Estimates for ideal, clean interfaces

Compound; Theory; Remark; Result
Fm-3m Ag(110) on Pbam Ca2SnO4(010); ML-estimated r2SCAN+rVV10; this method failed a lab check: work of separation; work per unit area to separate the interface into two free surfaces 1.1 J/m²
TiRe (100)/ThSe (100) stack; ML-estimated r2SCAN+rVV10; -; work per unit area to separate the interface into two free surfaces 3 J/m²
δ-NbN (100)/Cu3TaS4 (110) stack; ML-estimated r2SCAN+rVV10; this method failed a lab check: work of separation; work per unit area to separate the interface into two free surfaces 1 J/m²
Pnnm FeSe2(010) on P63/mmc BN(0001); ML-estimated r2SCAN+rVV10; -; work per unit area to separate the interface into two free surfaces 0.3 J/m²
TiAlN2 (001) [rock salt (100)]/Ti6Ge5 (110) stack; ML-estimated r2SCAN+rVV10; -; work per unit area to separate the interface into two free surfaces 2.3 J/m²
Nb3Te4 (10-10)/Sr2GeSe4 (100) stack; ML-estimated r2SCAN+rVV10; this method failed a lab check: work of separation; work per unit area to separate the interface into two free surfaces 0.8 J/m²
Pm-3m TiTc(110) on P63/mmc Os(10-11); ML-estimated r2SCAN+rVV10; -; work per unit area to separate the interface into two free surfaces 6.1 J/m²
Al3Sc (111) on a TaN-terminated ε-TaN-structured TaN (11−21) substrate; ML-estimated r2SCAN+rVV10; this method has passed no lab check, and failed one on pairs that react; reversible work per unit area to separate the interface into two free surfaces 2.4 J/m²
TmAu (100)/Hf2S (0001) stack; ML-estimated r2SCAN+rVV10; -; work per unit area to separate the interface into two free surfaces 3.5 J/m²
Ba4As2O (001)/RbAu (100) stack; ML-estimated r2SCAN+rVV10; -; work per unit area to separate the interface into two free surfaces 0.6 J/m²
Pm-3n Nb3Sn(110) on Pm-3m TiIr3(110); ML-estimated r2SCAN+rVV10; -; work per unit area to separate the interface into two free surfaces 6.1 J/m²
Nb5Ge3 (101)/fcc Co (100) stack; ML-estimated r2SCAN+rVV10; -; work per unit area to separate the interface into two free surfaces 4.1 J/m²
Fm-3m Rb2O(100) on Pnma ScAlO3(100); ML-estimated r2SCAN+rVV10; -; work per unit area to separate the interface into two free surfaces 0.8 J/m²
V(110) on NbN(001) (rock salt structure); ML-estimated r2SCAN+rVV10; this method has passed no lab check, and failed one on pairs that react; reversible work per unit area to separate the interface into two free surfaces 3.7 J/m²
Fe (110)/4H SiC (0001)A stack; ML-estimated r2SCAN+rVV10; this method failed a lab check: work of separation; work per unit area to separate the interface into two free surfaces 4.4 J/m²
Os (10-11)/ZnPtF6 (01-12) stack; ML-estimated r2SCAN+rVV10; this method failed a lab check: work of separation; work per unit area to separate the interface into two free surfaces 1.2 J/m²
F-43m AlP(110) on P21/c LaTaO4(100); ML-estimated r2SCAN+rVV10; -; work per unit area to separate the interface into two free surfaces 1.4 J/m²
PtTe (0001)/AgGaSe2 (101) stack; ML-estimated r2SCAN+rVV10; this method failed a lab check: work of separation; work per unit area to separate the interface into two free surfaces 0.4 J/m²
ThSe (100)/CoGe (001) stack; ML-estimated r2SCAN+rVV10; -; work per unit area to separate the interface into two free surfaces 2.8 J/m²
MoB2 (01-12)/rhombohedral CuAlO2 (01-12) stack; ML-estimated r2SCAN+rVV10; this method failed a lab check: work of separation; work per unit area to separate the interface into two free surfaces 1.4 J/m²
Ti5Si4 (101)/VB (010) stack; ML-estimated r2SCAN+rVV10; -; work per unit area to separate the interface into two free surfaces 4.8 J/m²
Pnma Nb2C(201) on P63/mmc Tl(0001); ML-estimated r2SCAN+rVV10; -; work per unit area to separate the interface into two free surfaces 2.1 J/m²
Ir (001) on a β-silicon nitride-structured Si3N4 (0001) substrate; ML-estimated r2SCAN+rVV10; this method failed its lab check; reversible work per unit area to separate the interface into two free surfaces 2.8 J/m²
BaPd (010)/Hf3Si2 (100) stack; ML-estimated r2SCAN+rVV10; -; work per unit area to separate the interface into two free surfaces 1.8 J/m²